Predictions of a model fitted to DFT for materials that may not exist (not first-principles results)

Compound; Space group; Functional; Formation energy from the elements [eV per atom]
BrCuHgTe; #51; ML-HSE06+D3; -0.3
Al₄CoSn₈; #1; ML-r2SCAN; 0.1
Ca₂₁Cu₄In₇Ir₇Nb; #69; ML-r2SCAN; -0.4
Ge₄Pt₄SrV₂; #121; ML-r2SCAN; -0.6
BaCuGeO₅; #15; ML-r2SCAN; -1.7
YSc2In3Pd3Pt3; Pm; ML-r2SCAN; -0.9
Cu₃HoMn₄O₁₂; #204; ML-r2SCAN+U; -1.9
BiCd₂PaS₆; #146; ML-r2SCAN; -1.0
Cs₉InO₄; #140; ML-r2SCAN; -1.1
GeNb₉; #12; ML-r2SCAN; -0.1
Cu₄La₂Si₃Sn; #115; ML-r2SCAN; -0.5
Zr2Ru5ZnSi2; P4/mbm; ML-r2SCAN; -0.7
AlBaCa₂Rh; #123; ML-r2SCAN; -0.4
BeHf₆N₄; #47; ML-r2SCAN; -1.4
Co4Ga; I4/m; ML-r2SCAN; 0.0
Ca₅Co₃In₂MgNi₈; #38; ML-r2SCAN; -0.1
LiCa2IO6; R-3; ML-PBEsol; -1.9
AsGaGeInLi; #160; ML-r2SCAN+rVV10; -0.4
H31C33SeBrO4; P3; ML-r2SCAN+rVV10; -0.1
CF₃N₃O₂S; #14; ML-r2SCAN+rVV10; -0.7
LaNiOsSi₂; #119; ML-r2SCAN; -0.8
Ca₃Ge₄Pd₂Sm; #191; ML-r2SCAN; -0.8
Ni(AsF6)2; P-4m2; ML-HSE06+D3; -2.2
CaCr₂Ga₃; #63; ML-r2SCAN; -0.3